Rough figures, taken from calculations and perturbed at random

{"formula": "bixbyite indium sesquioxide", "sg": "#206", "case": "Mg_In-Mo_In complex", "xc": "approximate HSE", "remark": "the host may rearrange around Mg_In(+1)", "pairing energy (energy cost of separating the pair) for Fermi level at the host's own trapped hole's level [eV]": 0.24}
{"formula": "4H-silicon carbide", "case": "N_C-S_C complex", "xc": "approximate HSE", "remark": "at or just beyond a band edge in HSE06", "transition level ε(0/1−) measured from the VBM [eV]": 2.79}
{"formula": "Si (silicon)", "case": "Bi_Si-Sn_Si complex", "xc": "approximate HSE", "pairing energy (energy cost of separating the pair) for EF = Ev + Eg/2 [eV]": -0.16}
{"formula": "baddeleyite-type hafnium dioxide", "case": "Zr_Hf-Cuᵢ complex", "xc": "approximate HSE", "pairing energy (energy cost of separating the pair) for neutral pair from neutral constituents [eV]": 0.05}